Estimates, from a fitted model

Columns: ML-estimated band gap [electron-volts]; ML-estimated formation enthalpy [eV/atom]; ML-estimated room-temperature thermal conductivity [W/(m K)]
Lu0.34Yb0.66I3 2.58 -1.54 0.70
TlAsICl<sub>5</sub> 2.13 -0.69 0.56
Cd<sub>0.26</sub>Mn<sub>0.74</sub>Ga<sub>2</sub>O<sub>4</sub> 3.32 -2.17 5.1
Ga<sub>0.938</sub>In<sub>0.062</sub>Sb<sub>0.92</sub>As<sub>0.08</sub> 0.64 -0.21 8.2
Cl<sub>4</sub>Gd<sub>3</sub>NS 3.52 -2.44 1.26
Li<sub>1.9</sub>Rb<sub>0.1</sub>O 6.42 -2.01 6.1
K<sub>4</sub>Cr<sub>9</sub>NdS<sub>17</sub> 1.17 -1.18 2.08
P-3m1 Cr<sub>2</sub>AsSe<sub>3</sub> 0.80 -0.57 2.74
Rb<sub>0.15</sub>Cs<sub>0.85</sub>ErSiS<sub>4</sub> 3.60 -1.67 0.97
Li<sub>3</sub>CeCd<sub>3</sub>GaP<sub>5</sub> 1.11 -0.69 2.56
Cs0.6K0.4Si3HO7 7.10 -2.79 1.66
Cd<sub>0.42</sub>Hg<sub>0.58</sub>Se 0.67 -0.43 1.03
KSnP 1.06 -0.46 2.49
Cs5TbIrBr12 1.48 -1.68 0.457
In<sub>0.99</sub>Mn<sub>0.01</sub>AgW<sub>2</sub>O<sub>8</sub> 3.05 -1.91 1.99
CdIO 2.67 -0.99 1.51